# Predictions of a model fitted to DFT for known or invented materials (not first-principles results)

When R32 Ni3S2(10-11) on P63cm GdInO3(10-10) is calculated with ML-r²SCAN+rVV10 with HSE06 band edges (remark: this method failed a lab check; 4f levels left out), the n-type Schottky barrier height is 0.80 eV.

When C on the P site (C_P) in barium tin phosphide (Ba3SnP3) [P21/c, monoclinic] is calculated with ML-HSE06 (remark: further charges may be stable), the (0/1-) defect level above the top of the valence band is 0.35 eV.

We ran ML-r2SCAN on intermetallic Ca4Sc2V3 [Cm, monoclinic] and found that its bulk elastic modulus is 29.9 GPa.

We ran ML-r2SCAN on calcium palladium phosphide (Ca5Pd6P6) [Pmma, orthorhombic] and found that its shear modulus of elasticity is 45.7 GPa.

We ran ML-r²SCAN+rVV10 on amorphous Si61Co31Ti8 oxide (remark: a learned potential made the glass) and found that its gravimetric density is 2.90 g/cc.

We ran ML-r2SCAN on the VRh3/BAs(001) metal-semiconductor junction and found that its interfacial energy γ is 0.86 J/m^2.

When iridium tin phosphide (Ir21Sn2P6) [Fm-3m, cubic] is calculated with ML-PBEsol, the electrical resistivity at 300 K is 45.5 μΩ-cm.

When lithium magnesium thallium bromide (Li3MgTl3Br8) [Fm-3m, cubic] is calculated with ML-r²SCAN+rVV10, the predicted bandgap is 3.18 eV.

We ran ML-r2SCAN on yttrium rhodium boride (YRh2B2) [P2/c, monoclinic] and found that its shear modulus of elasticity is 64 GPa.

We ran ML-r²SCAN+rVV10 on the (102) surface plane of In4SbP3 [I-42m, tetragonal] and found that its ionization potential (IP) is 5.22 eV.

When the (101) surface of Sc6Sb3As2Se [C2/m] is calculated with ML-r2SCAN, the γ_surf is 0.63 J/m^2.

We ran ML-r2SCAN on intermetallic Sc2AgAl2 [P4/mbm, tetragonal] and found that its predicted bandgap is 0.00 eV.

When amorphous Zr–N–H (46 at.% Zr, 32 at.% N and 22 at.% H, 1.985 g/cm3) is calculated with ML-r2SCAN (remark: a learned potential made the glass), the static dielectric constant is 18.0.

We ran ML-r2SCAN on the (120) surface plane of BeB2O4 [Pna21, orthorhombic] (from the bulk band edges) and found that its ionization potential (IP) is 8.40 eV.

When the (0001) surface plane of niobium zirconium mercury carbide (Nb3Zr2Hg4C4) [R-3m, rhombohedral] is calculated with ML-r2SCAN, the γ_surf is 0.57 J/m^2.

We ran ML-HSE06 on potassium sodium tin fluoride (KNaSnF6) [Pna21, orthorhombic] and found that its optical dielectric constant is 1.89.

When amorphous AlSiLaOx (Al:Si:La = 49:38:13) is calculated with an ML model of a learned potential, the specific mass is 3.14 g/cc.

We ran ML-r2SCAN on amorphous As70Mg30 oxide (remark: a learned potential made the glass) and found that its predicted bandgap with tail states is 3.29 eV.

When amorphous C:H (4 at.% H, 2.588 g/cm3) is calculated with ML-r²SCAN+rVV10 (remark: a learned potential made the glass), the E is 412 GPa.

When the (001) surface plane of intermetallic Ba8RhPdAu2 [P2/m, monoclinic] is calculated with ML-r2SCAN, the NH2 adsorption energy using the regularized-restored SCAN (r²SCAN) functional is -1.12 eV.

We ran ML-r2SCAN on (Sr,Be)Ox-inserted amorphous SiO2/HfO2 (inserted cations: 75% Sr, 25% Be) (remark: a learned potential made the glass; this method failed a lab check; the HfO2 is largely crystalline) and found that its ΔVT is -0.956 V.

We ran ML-r²SCAN+rVV10 with HSE06 band edges on cubic InP(111)B contacted by cubic ScS(100) (remark: this method failed a lab check) and found that its n-type Schottky barrier height is 0.13 eV.

When intermetallic ScCa2Zn [P4/mmm, tetragonal] is calculated with ML-r2SCAN, the bulk elastic modulus is 33.0 GPa.

We ran ML-r²SCAN+rVV10 on amorphous TaLuOx (Ta:Lu = 71:29) (remark: a learned potential made the glass) and found that its E is 96 GPa.